Surrogate-model predictions

When the cubic Mo3Ga(100)/orthorhombic LiB3O5(100) interface is calculated with surrogate r²SCAN+rVV10 (remark: this method failed a lab check: work of separation), the separation work is 1.18 J m-2.
When the cubic CoSi2(111)/rhombohedral BiFeO3(11-20) interface is calculated with surrogate r²SCAN+rVV10 (remark: this method failed a lab check: work of separation), the separation work is 2.03 J m-2.
We ran surrogate r²SCAN+rVV10 on I41/amd YSi2(103) on P-6m2 ZrTe(11-20) and found that its separation work is 1.58 J m-2.
When the cubic PrB6(111)/cubic TiNiSn(110) interface is calculated with surrogate r²SCAN+rVV10 (remark: this method failed a lab check: work of separation), the separation work is 2.31 J m-2.
We ran surrogate r²SCAN+rVV10 on the tetragonal V5Si3(110)/tetragonal Nb4O5(100) interface and found that its separation work is 4.09 J m-2.
When the tetragonal CuInS2(110)/cubic Cu3NbS4(110) interface is calculated with surrogate r²SCAN+rVV10, the separation work is 0.79 J m-2.
When the C15 YRh2(100)/cubic NbO(100) interface is calculated with surrogate r²SCAN+rVV10, the separation work is 3.55 J m-2.
When Fm-3m MgS(100) on Fm-3m BaO(100) is calculated with surrogate r²SCAN+rVV10, the separation work is 0.42 J m-2.
We ran surrogate r²SCAN+rVV10 on F-43m ErAuSn(110) on Fm-3m CeO2(110) and found that its separation work is 1.95 J m-2.
We ran surrogate r²SCAN+rVV10 on the monoclinic Pt5Se4(001)/cubic Rb2O(110) interface (remark: this method failed a lab check: work of separation) and found that its separation work is 1.13 J m-2.
When the half-Heusler YPtSb(100)/rhombohedral LiRhO2(10-14) interface is calculated with surrogate r²SCAN+rVV10, the separation work is 1.85 J m-2.
When the tetragonal CuAl2(110)/hexagonal SrAg5(0001) interface is calculated with surrogate r²SCAN+rVV10, the separation work is 2.12 J m-2.
When the orthorhombic Ru2Si(100)/cubic AlAs(110) interface is calculated with surrogate r²SCAN+rVV10 (remark: this method failed a lab check: work of separation), the separation work is 2.88 J m-2.
We ran surrogate r²SCAN+rVV10 on the cubic BaZrO3(100)/cubic Si(110) interface and found that its separation work is 1.14 J m-2.
When R-3m LiPb(01-12) on P42/mnm MoO2(001) is calculated with surrogate r²SCAN+rVV10, the separation work is 1.42 J m-2.
We ran surrogate r²SCAN+rVV10 on Fm-3m Al(111) on Fm-3m Pd(100) and found that its separation work is 4.75 J m-2.